MgZn2S3 (space group Fdd2), Mg on Zn's site by ML-hybrid DFT (HSE06) (remark: further charges may be stable) -> donor level (+/0) above Ev 0.01 eV